Calculated results with some random noise added

Calculations on Ca on Hf's site next to W on Hf's site in monoclinic HfO2 [P21/c] with approximate hybrid DFT (HSE06) yield a trap level Et − Ev (-/2-) of 3.69 eV.